Compound, Space group, Functional, Result
Sc4Ir2Cu, R-3m, "ML-r²SCAN, quasi-harmonic to first order", r2SCAN-calculated average linear thermal expansivity at T = 300 K 9.9 10⁻⁶/K
Ca1 Hf1 O2, "P63/mmc, No. 194", "ML-r²SCAN, quasi-harmonic to first order", r2SCAN-calculated average linear thermal expansivity at T = 300 K 8.4 10⁻⁶/K
Al5 Mn6 Si6, "Imm2, No. 44", "ML-r²SCAN, quasi-harmonic to first order", r2SCAN-calculated average linear thermal expansivity at T = 300 K 10.1 10⁻⁶/K
A15 Mo3Ir, -, "ML-r²SCAN, quasi-harmonic to first order", r2SCAN-calculated average linear thermal expansivity at T = 300 K 6.2 10⁻⁶/K
Al9 Ga4 Ni14 Yb3, "P-6, No. 174", "ML-r²SCAN, quasi-harmonic to first order", r2SCAN-calculated average linear thermal expansivity at T = 300 K 12.0 10⁻⁶/K
O8 P2 Zn3, "Cmce, No. 64", ML-r2SCAN meta-GGA, average linear thermal expansivity at T = 300 K 8.4 10⁻⁶/K
HfTi3N, Pm-3m, "ML-r²SCAN, quasi-harmonic to first order", r2SCAN-calculated average linear thermal expansivity at T = 300 K 6.2 10⁻⁶/K
Hf5 N5 Sc1, "R3m, No. 160", "ML-r²SCAN, quasi-harmonic to first order", r2SCAN-calculated average linear thermal expansivity at T = 300 K 6.2 10⁻⁶/K
Cu3 Sn1, "P63/mmc, No. 194", "ML-r²SCAN, quasi-harmonic to first order", r2SCAN-calculated average linear thermal expansivity at T = 300 K 19.2 10⁻⁶/K
Mg1 O3 Ti1, "R3c, No. 161", ML-r2SCAN meta-GGA, average linear thermal expansivity at T = 300 K 7.9 10⁻⁶/K
K1 N2 V1, "Fd-3m, No. 227", "ML-r²SCAN, quasi-harmonic to first order", r2SCAN-calculated average linear thermal expansivity at T = 300 K 3.2 10⁻⁶/K
Sc2BeB2C, P-6m2, "ML-r²SCAN, quasi-harmonic to first order", r2SCAN-calculated average linear thermal expansivity at T = 300 K 6.8 10⁻⁶/K
O3 Pb2 Rb2, "I213, No. 199", ML-r2SCAN meta-GGA, average linear thermal expansivity at T = 300 K 19.6 10⁻⁶/K
B2 Cu4 Ta5 V6, "Pm, No. 6", "ML-r²SCAN, quasi-harmonic to first order", r2SCAN-calculated average linear thermal expansivity at T = 300 K 7.2 10⁻⁶/K
Y8Se3S9O48, P1, "ML-r²SCAN, quasi-harmonic to first order", r2SCAN-calculated average linear thermal expansivity at T = 300 K 8.5 10⁻⁶/K
Ge2 Y1, "I41/amd, No. 141", ML-r2SCAN meta-GGA, average linear thermal expansivity at T = 300 K 17.9 10⁻⁶/K
Al2 La3 S1 Sc3, "Pm, No. 6", ML-r2SCAN meta-GGA, average linear thermal expansivity at T = 300 K 10.9 10⁻⁶/K
Mo1 Zr4, "C2/m, No. 12", "ML-r²SCAN, quasi-harmonic to first order", r2SCAN-calculated average linear thermal expansivity at T = 300 K 7.2 10⁻⁶/K
La3Re5O22, R-3, ML-r2SCAN meta-GGA, average linear thermal expansivity at T = 300 K 12.2 10⁻⁶/K
Au4 In1 Li1 Sn6, "P-42m, No. 111", "ML-r²SCAN, quasi-harmonic to first order", r2SCAN-calculated average linear thermal expansivity at T = 300 K 17.9 10⁻⁶/K
Co1 Fe4 Ga1, "F-43m, No. 216", "ML-r²SCAN, quasi-harmonic to first order", r2SCAN-calculated average linear thermal expansivity at T = 300 K 13.2 10⁻⁶/K
O9 Ra1 Sn1 Ti3, "C2/m, No. 12", ML-r2SCAN meta-GGA, average linear thermal expansivity at T = 300 K 7.3 10⁻⁶/K
Hf3 In1 N2, "P63/mmc, No. 194", "ML-r²SCAN, quasi-harmonic to first order", r2SCAN-calculated average linear thermal expansivity at T = 300 K 7.7 10⁻⁶/K
Ga4 Sc3 Zn2, "Cccm, No. 66", "ML-r²SCAN+rVV10, quasi-harmonic to first order", r2SCAN-calculated average linear thermal expansivity at T = 300 K 13.6 10⁻⁶/K
Ni3Ir2Ru4Pt9W8, Amm2, "ML-r²SCAN, quasi-harmonic to first order", r2SCAN-calculated average linear thermal expansivity at T = 300 K 6.9 10⁻⁶/K
Cu6 Sb1 Si1, "P-6m2, No. 187", "ML-r²SCAN, quasi-harmonic to first order", r2SCAN-calculated average linear thermal expansivity at T = 300 K 20.4 10⁻⁶/K
Cd1 Cs6 Hg4, "P63mc, No. 186", "ML-r²SCAN, quasi-harmonic to first order", r2SCAN-calculated average linear thermal expansivity at T = 300 K 29.9 10⁻⁶/K
Au1 Rb1 Te2, "P4/mbm, No. 127", "ML-r²SCAN, quasi-harmonic to first order", r2SCAN-calculated average linear thermal expansivity at T = 300 K 25.0 10⁻⁶/K
As1 Cs3 N2 O5 Ti2, "R3m, No. 160", ML-r2SCAN meta-GGA, average linear thermal expansivity at T = 300 K 11.4 10⁻⁶/K
Li5Gd4Ge4O16F, P1, "ML-r²SCAN, quasi-harmonic to first order", r2SCAN-calculated average linear thermal expansivity at T = 300 K 10.5 10⁻⁶/K
YZrPt8B2, P6/mmm, "ML-r²SCAN, quasi-harmonic to first order", r2SCAN-calculated average linear thermal expansivity at T = 300 K 9.0 10⁻⁶/K
Ba2 O22 Ti13, "Cc, No. 9", ML-r2SCAN meta-GGA, average linear thermal expansivity at T = 300 K 7.6 10⁻⁶/K